These calculated values have been blurred a little, so none is exact.

Note that the approximate hybrid DFT (HSE06) transition level below conduction band (+2/0) for an As-on-Si substitution paired with an interstitial H atom in 4H-SiC is 1.9 eV.
The approximate DFT (r2SCAN) functional places the lowest energy found relative to the nearest pair (charge +2, 4.6 Å apart) for an As-on-Si substitution paired with a P-on-Ge substitution in zincblende Si₀.₅Ge₀.₅ (an ordered alloy) (remark: As_Si–P_Ge(+2) can rearrange into a lower defect; As_Si–P_Ge can rearrange into a lower defect) at about -0.65 eV.
Approximate hybrid DFT (HSE06) predicts the binding energy (positive if they attract) (between neutral defects) for O on P's site next to Sn on In's site in zinc-blende InP (F-43m) to be about 1.08 eV.
Applied to the Fe-on-Ga or Fe-on-In substitutional defect at the interface of In₀.₂₅Ga₀.₇₅N on (0001) GaN (2.85×10¹⁴ per cm²) (remark: a nearly equal site gives another shift), approximate hybrid DFT (HSE06) gives the segregation energy (from the interior of In0.25Ga0.75N) as about 0.1 eV.
Question: For an Al-on-Hf substitution paired with a Mg-on-Hf substitution in ferroelectric orthorhombic HfO₂ (remark: the host may rearrange around Al_Hf–Mg_Hf(0); the host may rearrange around Al_Hf–Mg_Hf(-1)), what is the transition level below conduction band (0/-1) in approximate hybrid DFT (HSE06)? Answer: 5.34 eV.
In approximate DFT (r2SCAN), the unrelaxed work of separation associated with Ni3W on amorphous Al2O3 (remark: a learned potential made the glass) is 1.82 J/m².
For H interstitial migration in bixbyite Sc₂O₃ (singly negative), the migration barrier (in all three dimensions) at the approximate hybrid DFT (HSE06) level of theory is about 1.6 eV.
System: Na interstitial migration in corundum Al₂O₃ (singly positive); functional: approximate DFT (r2SCAN); migration barrier (within the (0 0 1) plane): about 2.83 eV.
Using approximate DFT (r2SCAN), we find that the migration barrier (in all three dimensions) for La interstitial migration in zincblende ZnS (triply positive) is 0.85 eV.
The short answer is that the approximate DFT (r2SCAN) lowest energy found relative to the nearest pair (charge -2, 4.43 Å apart) for a C-on-O substitution paired with a Ti-on-Hf substitution in ordered Hf₀.₅Zr₀.₅O₂ (Pc, an ordered alloy) is 0.63 eV.
[approximate DFT (r2SCAN)] The vacancy formation energy for V_Ag-mediated Mo_Ag diffusion in fcc Ag is about 0.5 eV.
[approximate r2SCAN+rVV10 with HSE06 band edges] The hole barrier for BiOBr monolayer supported on Bi(0001) (remark: this method failed a lab check: a barrier's change between two contacts, against spectra) is 3.90 eV.
If you need the binding energy (positive if they attract) (Fermi level at mid-gap) for a F-on-O substitution paired with a Si-on-Ge substitution in alpha-quartz GeO₂, approximate hybrid DFT (HSE06) gives 0.4 eV.
The approximate HSE06+SOC functional places the shift of the electron barrier for B for Ge in plane 1 (site 3, with 1 Ti, 2 Ge and 1 Si as neighbours) at a contact of amorphous Ti0.33(Si,Ge)0.67 on Si0.5Ge0.5, sample 2 at about -0.1 eV.
Turning to Ag migration by the vacancy mechanism in Ru (P63/mmc, hcp, on Ru's site, paired with a vacancy of Ru), the approximate DFT (r2SCAN) vacancy formation energy amounts to 2.48 eV.
The short answer is that the approximate DFT (r2SCAN) transition level above valence band (-4/-5) for a N-on-O substitution paired with a Ta-on-Hf substitution in HfO₂ (Pca2₁) (remark: some electrons of N_O–Ta_Hf(-4) may be the host's own; some electrons of N_O–Ta_Hf(-5) may be the host's own; N_O–Ta_Hf(-5) may not be converged) is 5.05 eV.
Approximate DFT (r2SCAN) puts the upper bound on the migration barrier (in all three dimensions) for V_O-mediated F_O diffusion in polar orthorhombic HfO₂ (singly positive) (remark: At the highest saddle the closed shell isn't the lowest electronic state; If the spin changes on the way, to 2 unpaired electrons, the barrier in r2SCAN could be as low as 2.42 eV; If the spin changes on the way, to 2 unpaired electrons, the barrier in HSE06 could be as low as 2.57 eV; In r2SCAN, in the smaller cell, this record's own spin lies at only 1.73 eV at the highest saddle of the path with 2 unpaired electrons) at about 3.16 eV.
The value we adopt for the approximate DFT (r2SCAN) migration barrier (within the (0 0 1) plane) of Si interstitial migration in bulk 2H-WS₂ (doubly positive) (remark: r2SCAN's barrier changed by -0.11 eV from the smaller supercell to the larger, so it may not be converged in the cell's size) is 1.36 eV.
